{"compound": "Mn2ZrO6", "space_group": "P42/m", "method": "ML-r²SCAN+U", "effective hole mass for density of states calculations [m_0]": 5.8}
{"compound": "Ba8PbNi7F32", "space_group": "P1", "method": "ML-r²SCAN+U", "bandgap calculated with spin–orbit coupling (SOC) [eV]": 4.66}